Machine-learning estimates, not calculations

Formula	Method	Remark	Result
I41/a SrWO4(001) on Pnma CaMnO3(010)	surrogate r²SCAN+rVV10	-	work of separation (WoS) 1.5 J/m²
TiRu(111) with a LaNi2(111) overlayer	surrogate r²SCAN+rVV10	-	work of separation (WoS) 3.4 J/m²
Ir2P(100) with a Zr5Ge3(10-10) overlayer	surrogate r²SCAN+rVV10	-	work of separation (WoS) 5.5 J/m²
P63/mmc V2AlC(0001) on Fm-3m AgCl(110)	surrogate r²SCAN+rVV10	this method failed a lab check: work of separation	work of separation (WoS) 2.5 J/m²
P42/mmc PtS(112) on I4/mmm Ba2ZnN2(101)	surrogate r²SCAN+rVV10	-	work of separation (WoS) 1.2 J/m²
Sr2Si(100) with an InNbO4(010) overlayer	surrogate r²SCAN+rVV10	-	work of separation (WoS) 1.4 J/m²
SnO(001) with a FeAs2(101) overlayer	surrogate r²SCAN+rVV10	-	work of separation (WoS) 0.7 J/m²
P-62m TaN(11-20) on P-6m2 ZrTe(10-10)	surrogate r²SCAN+rVV10	-	work of separation (WoS) 0.4 J/m²
Ca4Al6O13(100) with a VP(10-10) overlayer	surrogate r²SCAN+rVV10	this method failed a lab check: work of separation	work of separation (WoS) 0.8 J/m²
InN(10-10) with a NiMnSb(100) overlayer	surrogate r²SCAN+rVV10	this method failed a lab check: work of separation	work of separation (WoS) 2.2 J/m²
Pd(111)/Pd2Si(11−21) interface	surrogate r²SCAN+rVV10	this method has passed no lab check, and failed one on pairs that react	interfacial cleavage energy 3.8 J/m²
CoSi2(110) with a Nb2GaC(10-10) overlayer	surrogate r²SCAN+rVV10	-	work of separation (WoS) 2.3 J/m²
ZrB2(10-11) with a Mg(0001) overlayer	surrogate r²SCAN+rVV10	-	work of separation (WoS) 2.1 J/m²
YPo(100) with an YPt3(110) overlayer	surrogate r²SCAN+rVV10	-	work of separation (WoS) 2.9 J/m²
ZnGa2S4(100) with a Zr3Si(100) overlayer	surrogate r²SCAN+rVV10	this method failed a lab check: work of separation	work of separation (WoS) 2.4 J/m²
Tc(10-10) with an In(110) overlayer	surrogate r²SCAN+rVV10	-	work of separation (WoS) 2.8 J/m²
Ir(111) with a TiGe2(010) overlayer	surrogate r²SCAN+rVV10	-	work of separation (WoS) 3.8 J/m²
P21/m HfSe3(10-1) on Fm-3m K2S(110)	surrogate r²SCAN+rVV10	-	work of separation (WoS) 0.6 J/m²
Sr3BiN(110) with a Ba3SnO(110) overlayer	surrogate r²SCAN+rVV10	this method failed a lab check: work of separation	work of separation (WoS) 1.4 J/m²
Y3TaO7(110) with an Ag(111) overlayer	surrogate r²SCAN+rVV10	this method failed a lab check: work of separation	work of separation (WoS) 0.9 J/m²
Pm-3m NbRh3(110) on Ibam SiS2(010)	surrogate r²SCAN+rVV10	this method failed a lab check: work of separation	work of separation (WoS) 1.7 J/m²
AgInO2(01-12) with a Mo(110) overlayer	surrogate r²SCAN+rVV10	this method failed a lab check: work of separation	work of separation (WoS) 2.4 J/m²
CsH(100) with an ErAs(100) overlayer	surrogate r²SCAN+rVV10	this method failed a lab check: work of separation	work of separation (WoS) 0.4 J/m²
PbTe(100) with a V(100) overlayer	surrogate r²SCAN+rVV10	this method failed a lab check: work of separation	work of separation (WoS) 2 J/m²
La(111)/HfN(110) interface	surrogate r²SCAN+rVV10	this method has passed no lab check, and failed one on pairs that react	interfacial cleavage energy 3.1 J/m²
BaBr2(101) with a Nb2C(100) overlayer	surrogate r²SCAN+rVV10	this method failed a lab check: work of separation	work of separation (WoS) 1.2 J/m²
AgAlTe2(101) with a trigonal GeO2(10-10) overlayer	surrogate r²SCAN+rVV10	-	work of separation (WoS) 1.7 J/m²
ThSiO4(110) with a WP2(010) overlayer	surrogate r²SCAN+rVV10	this method failed a lab check: work of separation	work of separation (WoS) 1 J/m²
Cu(110) with a HoTe(100) overlayer	surrogate r²SCAN+rVV10	-	work of separation (WoS) 1.8 J/m²
PbSe(110) with a RuO2(110) overlayer	surrogate r²SCAN+rVV10	this method failed a lab check: work of separation	work of separation (WoS) 0.8 J/m²
GdAlO3(001) with a MoP2(010) overlayer	surrogate r²SCAN+rVV10	this method failed a lab check: work of separation	work of separation (WoS) 0.7 J/m²
Pm-3m LuPd(110) on Pm-3m Ca3SnO(110)	surrogate r²SCAN+rVV10	this method failed a lab check: work of separation	work of separation (WoS) 1.3 J/m²